Crystal; Space group; Method; Result
Au3Rh2Ni2Os4; Immm; ML-r²SCAN; interband part of Im ε(ω) at a photon energy of 1 eV 78
ThZn2SiN4; Pmn21, #31; ML-r²SCAN; conduction-band density-of-states effective mass 0.52 m0